Estimates from a network trained on simulations for known or invented materials (not first-principles results):

- Ca5MgS6 (P-1): ML-r2SCAN hole effective mass 1.01 mₑ
- CsSbP2S6 (P21): ML-r²SCAN+rVV10 hole effective mass 3.01 mₑ
- Sc2V3O8 (C2/m): ML-r²SCAN+U hole effective mass 6.3 mₑ
- cubic Sr3SnSeS3 (Pm-3m, #221): ML-r2SCAN hole effective mass 0.120 mₑ
- CsH2PO4·H2O (P21/c): ML-r2SCAN hole effective mass 22.6 mₑ
- NpB3H8F4 (Pm-3m): ML-r²SCAN+rVV10 hole effective mass 23.7 mₑ
- Y2Cr3Co3Ni8O24 (P-1): ML-r²SCAN+U hole effective mass 3.9 mₑ
- triclinic La14WO24 (P1, #1): an ML model of a calculation of effective masses (r²SCAN on HSE06's structure, without spin-orbit coupling) average effective mass of holes 9.8 mₑ
- orthorhombic Cs2GeP2 (Ibam, #72): ML-r²SCAN+rVV10 hole effective mass 1.02 mₑ
- orthorhombic GdBiTeO6 (Pccm, #49): ML-r2SCAN hole effective mass 1.84 mₑ
- Ba4Ru3WO12 (R-3m): ML-r2SCAN hole effective mass 3.6 mₑ
- Cu14CaCoO16 (Pmmm): ML-r²SCAN+U hole effective mass 1.73 mₑ